Machine-learning estimates, not calculations

Cmcm ZrSi2(021) on P63/mmc Dy(10-11); ML-estimated r2SCAN+rVV10; W_sep 2.87 J/m2
R-3c AlF3(10-11) on P63/mmc BN(0001); ML-estimated r2SCAN+rVV10; W_sep 0.2 J/m2
film of LaPt2(111) on RuAl(111); ML-estimated r2SCAN+rVV10; W_sep 3.79 J/m2
Ru(0001) on Al-ended Ti3AlC2(0001) (312 MAX structure); ML-estimated r2SCAN+rVV10 (remark: this method has passed no lab check, and failed one on pairs that react); W_sep 4.5 J/m2